Estimates, from a fitted model

For each compound: ML-estimated bandgap [electron volts]; ML-estimated Young's modulus [GPa]
Sb₂AlO₂BrF₄: 3.81 45
Ga₃Cu₀.₉₉Ag₀.₀₁Te₅: 1.11 56
Ag₁.₉₆Na₀.₀₄CrO₄: 1.80 38
NaRuO₃: 0.15 150
KCaB₅O₉: 4.85 69
ZnSc₂O₄: 5.06 210
Ba₆BS₇Br: 3.19 49
PSeBrO₄ (space group Cmcm): 3.95 44
YBS3: 2.90 80
CeBrO: 3.09 79
Cr2MnSe4: 1.13 73
LaHo3Se6: 1.52 79
Sr₂Mn₀.₀₆Zn₀.₉₄TeO₆: 3.74 140
Cs₃Ta₂AsSe₁₁: 1.48 22
Rb₆InPt₃I₂₁: 1.32 16
Zn₀.₃₆Hg₀.₆₄S: 1.41 58